Machine-learning estimates, not calculations

According to ML-r2SCAN+rVV10, Ta₂C(0001) [P3̄m1] deposited on Mo₃Ga(111) [Pm3̄n] has a separation work of 4.87 J/m^2.
According to ML-r2SCAN+rVV10, NbAs₂(201̄) [C2/m] deposited on ZnAs(001) [Pbca] (remark: this method failed a lab check: work of separation) has a separation work of 1.2 J/m^2.
According to ML-r2SCAN+rVV10, CuAu₃(100) [Pm3̄m] deposited on W(110) [Im3̄m] has a separation work of 4.07 J/m^2.
At the ML-r2SCAN+rVV10 level, LaMg₂(110) [Fd3̄m] deposited on PbS(110) [Fm3̄m] (remark: this method failed a lab check: work of separation) shows a separation work of 1.49 J/m^2.
At the ML-r2SCAN+rVV10 level, Fe₃Si(110) [Fm3̄m] deposited on NiTe₂(0001) [P3̄m1] shows a separation work of 1.59 J/m^2.
At the ML-r2SCAN+rVV10 level, a Ce(111) coating on LiYF₄(101) (scheelite type) (remark: this method failed a lab check: a work of adhesion's change between two substrates) shows an ideal work of separation (W_sep) of 0.74 J/m^2.
At the ML-r2SCAN+rVV10 level, CaGa₄O₇(201̄) [C2/c] deposited on CaPdF₆(112̄0) [R3̄] shows a separation work of 0.84 J/m^2.
At the ML-r2SCAN+rVV10 level, ThSe(100) [Fm3̄m] deposited on MoSi₂(101) [I4/mmm] shows a separation work of 2.43 J/m^2.